Estimated by a model fitted to DFT

hexagonal lanthanum(III) oxide, defect pair of substitutional carbon on the lanthanum site and an oxygen vacancy by estimated hybrid DFT (HSE06) (remark: shallow levels aren't counted) → (+/3+) transition level above the valence band 3.73 eV
magnesia (MgO), vacancy-mediated tellurium diffusion on the oxygen sublattice, 2+ charge state by estimated DFT (r2SCAN) → migration barrier 3.47 eV
tetragonal stannous oxide, interstitial titanium (Ti_{i}) diffusion, 1+ charge state by ML-predicted hybrid DFT (HSE06) → migration barrier 0.89 eV
alpha-Al2O3 [R-3c], Te on O's site next to interstitial H by ML-predicted hybrid DFT (HSE06) (remark: shallow levels aren't counted) → (-/+) transition level above the valence band 5.67 eV
monoclinic zirconium oxide [P21/c], defect pair of substitutional lanthanum on the zirconium site and the beryllium interstitial by ML-hybrid DFT (HSE06) → pairing energy (La_{Zr}′ + Be_{i}^{×} -> (La_{Zr}–Be_{i})′, positive = bound) 0.29 eV
beta-gallia [C2/m], defect pair of substitutional phosphorus on the gallium site and the carbon interstitial by ML-estimated hybrid DFT (HSE06) → pairing energy (P_{Ga}^{••} + C_{i}^{×} -> (P_{Ga}–C_{i})^{••}, positive = bound) 0.76 eV
3C-carborundum [F-43m], defect pair of substitutional indium on the silicon site and antisite silicon on the carbon sublattice by estimated hybrid DFT (HSE06) → pairing energy (In_{Si}^{×} + Si_{C}^{•} -> (In_{Si}–Si_{C})^{•}, positive = bound) 1.22 eV
sinoite (disilicon dinitride oxide), defect pair of substitutional aluminum on the silicon site and substitutional gallium on the silicon site by estimated hybrid DFT (HSE06) → pairing energy (Al_{Si}^{×} + Ga_{Si}^{×} -> (Al_{Si}–Ga_{Si})^{×}, positive = bound) 0.4 eV
zinc-blende ZnS, interstitial arsenic (As_{i}) diffusion, 3+ charge state by ML-hybrid DFT (HSE06) → migration barrier 1.22 eV
bixbyite yttrium(III) oxide, defect pair of substitutional nitrogen on the oxygen site and substitutional niobium on the yttrium site by ML-hybrid DFT (HSE06) → pairing energy (N_{O}′ + Nb_{Y}^{×} -> (N_{O}–Nb_{Y})′, positive = bound) 0.47 eV
rutile stannic oxide [P42/mnm], defect pair of substitutional silicon on the oxygen site and the sodium interstitial by ML-estimated hybrid DFT (HSE06) → pairing energy (neutral defects, positive = bound) 1.11 eV
α-quartz silicon dioxide [P3221], defect pair of a silicon vacancy and the fluorine interstitial by estimated hybrid DFT (HSE06) (remark: shallow levels aren't counted) → (3-/-) transition level above the valence band 5.03 eV
HfSiO4 [I41/amd], Be on Hf's site next to a vacancy of Hf by estimated hybrid DFT (HSE06) → pairing energy (EF at midgap, positive = bound) -1.78 eV
bixbyite indium sesquioxide, interstitial cobalt (Co_{i}) diffusion, neutral charge state by ML-estimated DFT (r2SCAN) → migration barrier 0.61 eV
zinc telluride (ZnTe), defect pair of substitutional titanium on the zinc site and the nitrogen interstitial by ML-predicted hybrid DFT (HSE06) (remark: shallow levels aren't counted) → (-/0) acceptor level above the valence band 1.22 eV
aluminium arsenide (AlAs), defect pair of substitutional indium on the aluminum site and substitutional zirconium on the aluminum site by ML-hybrid DFT (HSE06) (remark: shallow levels aren't counted) → (-/0) acceptor level above the valence band 2.06 eV
C-type scandium(III) oxide, defect pair of substitutional copper on the scandium site and substitutional indium on the scandium site by ML-predicted hybrid DFT (HSE06) (remark: shallow levels aren't counted) → (-/0) acceptor level above the valence band 1.66 eV
elemental silicon (Si), defect pair of the nitrogen interstitial and the nickel interstitial by estimated hybrid DFT (HSE06) → pairing energy (N_{i}^{×} + Ni_{i}^{×} -> (N_{i}–Ni_{i})^{×}, positive = bound) 0.76 eV
CoSi2 [Fm-3m], Ag migration by the vacancy mechanism, fluorite-type, on Si's site, paired with a vacancy of Si by surrogate DFT (r2SCAN) → migration barrier 1.81 eV
ZrN [Fm-3m], Na migration by the vacancy mechanism, rock-salt, on Zr's site, paired with a vacancy of Zr by ML-predicted DFT (r2SCAN) → migration barrier 3.55 eV
wurtzite BeO [P63mc], N on O's site next to Na on Be's site by ML-hybrid DFT (HSE06) → pairing energy (N_{O}^{×} + Na_{Be}′ -> (N_{O}–Na_{Be})′, positive = bound) 0.4 eV
rutile germanium oxide, interstitial phosphorus (P_{i}) diffusion, 1- charge state by ML-DFT (r2SCAN) → migration barrier 1.47 eV
orthorhombic nickel monosilicide, vacancy-mediated iodine diffusion on the nickel sublattice by estimated DFT (r2SCAN) → migration barrier 2.37 eV
germanium (Ge), defect pair of a substitutional magnesium atom and the carbon interstitial by ML-predicted hybrid DFT (HSE06) → pairing energy (Mg_{Ge}′′ + C_{i}^{•} -> (Mg_{Ge}–C_{i})′, positive = bound) 1.21 eV
monoclinic hafnium dioxide, interstitial nitrogen (N_{i}) diffusion, 3+ charge state by estimated DFT (r2SCAN) → migration barrier 1.55 eV
gallium(III) arsenide (GaAs), defect pair of substitutional yttrium on the gallium site and the sodium interstitial by ML-hybrid DFT (HSE06) → pairing energy (neutral defects, positive = bound) 0.11 eV
aluminium nitride (AlN), vacancy-mediated bromine diffusion on the nitrogen sublattice, 1- charge state by surrogate hybrid DFT (HSE06) → migration barrier 4.87 eV
rhombohedral lanthanum aluminum oxide, defect pair of substitutional nickel on the lanthanum site and an oxygen vacancy by ML-predicted hybrid DFT (HSE06) (remark: shallow levels aren't counted) → (3-/2-) triple acceptor level above the valence band 4.8 eV
gallium(III) nitride (GaN), defect pair of substitutional tin on the gallium site and the fluorine interstitial by surrogate hybrid DFT (HSE06) (remark: shallow levels aren't counted) → (0/2+) transition level above the valence band 0.12 eV
β-trisilicon tetranitride [P63/m], defect pair of the manganese interstitial and the oxygen interstitial by estimated hybrid DFT (HSE06) → pairing energy (Mn_{i}^{•} + O_{i}^{×} -> (Mn_{i}–O_{i})^{•}, positive = bound) 2.14 eV
rutile (titania), defect pair of substitutional arsenic on the oxygen site and substitutional carbon on the titanium site by ML-hybrid DFT (HSE06) → pairing energy (As_{O}^{•••••••} + C_{Ti}^{×} -> (As_{O}–C_{Ti})^{•••••••}, positive = bound) 2.35 eV
HfZrO4 [Pc], C on Hf's site next to Re on Hf's site, an ordered alloy by ML-estimated hybrid DFT (HSE06) → pairing energy (C_{Hf}^{••} + Re_{Hf}^{•••} -> (C_{Hf}–Re_{Hf})^{•••••}, positive = bound) 0.18 eV